In0.375Ga0.625As0.8125Sb0.1875/Al0.4375Ga0.5625Sb on In0.375Ga0.625As(001) was studied in ML-HSE06 + spin-orbit coupling (remark: this method failed a lab check), where its E_v(In0.375Ga0.625As0.8125Sb0.1875) - E_v(Al0.4375Ga0.5625Sb) equals -0.47 eV. Within ML-r2SCAN+rVV10, amorphous 68ZnO·28.9SnO2·3.1In2O3 (remark: a learned potential made the glass) is found to have a formation energy of -1.64 eV per atom. Within ML-r2SCAN+rVV10, orthorhombic InGaN2 (010) [wurtzite (10-10)]/orthorhombic LaYO3 (100) (remark: this method failed a lab check) is found to have a W_sep of 1.83 J/m². CaLa2ThAl4 (Cmmm) was studied in ML-DFT-r2SCAN (remark: without LO-TO splitting), where its highest phonon wavenumber at q = 0 (without LO–TO splitting) equals 266 cm^-1. orthorhombic HoMnB4 (holmium manganese boride) (Pbam, orthorhombic) was studied in ML-DFT-r2SCAN, where its bulk modulus B_0 equals 198 GPa. Within ML-DFT-r2SCAN, a (101)-oriented surface of tetragonal scandium orthoniobate (ScNbO4) (I41/a, tetragonal) (from the bulk band edges) is found to have an ionisation energy of 6.52 eV. A dilute Mn solute in In (Im-3m) was studied in ML-DFT-r2SCAN, where its heat of solution ΔH_sol from the pure element equals 0.36 eV. Within ML-HSE06 with spin-orbit coupling where it matters, over all directions, monoclinic Sr2CaWS6 (strontium calcium tungsten sulfide) (P21/c, monoclinic) is found to have an effective mass of electrons of 0.67 m_0. Ba vacancy hopping in hexagonal Ba4Ta2O9 (barium tantalum oxide) (P63/m, hexagonal) (ion charge: 2, path: the easiest) was studied in ML-r2SCAN on a learned potential's paths, where its migration barrier equals 1.05 eV. triclinic KAg7Al8O16 (potassium silver aluminum oxide) (P1, triclinic) was studied in ML-DFT-HSE06, where its low-frequency dielectric constant equals 8.7. V on Sc's site in KMnScS3 (Cmcm) was studied in ML-r2SCAN+rVV10 with HSE06 band edges (remark: further charges may be stable), where its acceptor ionization energy (0/-) equals 1.85 eV. Within ML-r2SCAN with hybrid band edges, Ge0.8Be0.2O1.8 on a GaN substrate (remark: a learned potential made the glass; this method failed a lab check) is found to have a ΔE_c (Ge0.8Be0.2O1.8 relative to GaN) of 1.20 eV.